Estimates, from a fitted model

Columns: ML-estimated bulk modulus [GPa]; ML-estimated melting point [K]; ML-estimated volume per atom [Å³/atom]
Ni2Te is 102 1267 15.41
V2FeC is 217 1960 10.76
FeF₁.₅Cl₁.₅ is 20.8 710 18.13
TeP2 is 27.2 821 24.8
Ta₃Ge (Pm3̄n, No. 223) is 199 2482 17.06
EuBa₃S₄ is 49.4 2079 30.8
Cd₂Pt₂O₇ is 190 1447 11.68
La₂Ir₂O₇ is 179 1832 12.71
Nd₂Mn₅Fe₆O₁₉ is 179 1727 10.68
Ti₀.₇₇V₀.₂₃ is 107 1606 16.65
BiTeBr₀.₃I₀.₇ is 21.1 802 36.2
SeC₃ is 15.1 729 17.06
Sr0.96Er0.04 is 12.4 972 55.2
Y0.2Nb0.8 is 129 1938 20.3
Ru₀.₉Sn₀.₁O₂ is 261 1678 10.56
Li₀.₁Mn₀.₉O is 140 1763 10.89
Sr2CdSe3 (Pnma) is 46.2 1488 28.3
Cs₂Zn(CO₃)₂ is 29.2 862 16.70
Dy₂CrO₆ is 132 1803 12.73
Tb₃FeSe₆ is 63 1605 24.1
AlCrRe3Se3S6 is 70 1327 19.15
Zr2.86N3.71O0.29 is 216 2563 11.25
SrY₂CuO₅ is 133 2218 13.20
Al₀.₇₀₂Ga₀.₃Fe₀.₀₀₃ClO₂ is 47.4 895 15.42